# Output of a DFT surrogate (not calculations)

At the ML-r2SCAN, quasi-harmonic to first order level, BeH6O4 (#59) shows a r²SCAN orientation-averaged coefficient of linear thermal expansion at 300 K of 17.1 10⁻⁶/K.
At the ML-r2SCAN, quasi-harmonic to first order level, ThTi2Ge3C (P-43m) shows a r²SCAN orientation-averaged coefficient of linear thermal expansion at 300 K of 9.5 10⁻⁶/K.
According to ML-r2SCAN, quasi-harmonic to first order, SbY (#225) has a r²SCAN orientation-averaged coefficient of linear thermal expansion at 300 K of 10.0 10⁻⁶/K.
According to ML-r2SCAN+rVV10, quasi-harmonic to first order, As4Mg3Sb2 (#15) has a r²SCAN orientation-averaged coefficient of linear thermal expansion at 300 K of 11.4 10⁻⁶/K.
According to ML-r2SCAN meta-GGA, weberite-type O7TaY3 (#20) has an average linear thermal expansivity at T = 300 K of 4.3 10⁻⁶/K.
According to ML-r2SCAN, quasi-harmonic to first order, PtSe5Ta (#63) has a r²SCAN orientation-averaged coefficient of linear thermal expansion at 300 K of 12.8 10⁻⁶/K.
According to ML-r2SCAN, quasi-harmonic to first order, Hf2N3Rb (#164) has a r²SCAN orientation-averaged coefficient of linear thermal expansion at 300 K of 8.9 10⁻⁶/K.
At the ML-r2SCAN, quasi-harmonic to first order level, NaO8Ta3 (#14) shows a r²SCAN orientation-averaged coefficient of linear thermal expansion at 300 K of 6.6 10⁻⁶/K.